Values estimated by a neural network (not calculations):

With ML-r2SCAN+rVV10, we obtain for a hexagonal TaB2(10-11)/hexagonal MgTe(10-10) junction (remark: this method failed a lab check) a work of interfacial separation of 0.8 J/m^2. Calculations on a cubic ZnSe2(100)/cubic SrO(100) junction with ML-r2SCAN+rVV10 (remark: this method failed a lab check) yield a work of interfacial separation of 0.4 J/m^2. With ML-r2SCAN+rVV10, we obtain for a tetragonal BaSrTi2O6(100) [perovskite (110)]/rhombohedral RbHoS2(10-11) junction (remark: this method failed a lab check) a work of interfacial separation of 0.8 J/m^2. Calculations on a bcc Nb(110)/γ-Li3PO4(101) junction, fit 2 with ML-r2SCAN+rVV10 (remark: this method failed a lab check) yield a work of interfacial separation of 0.8 J/m^2.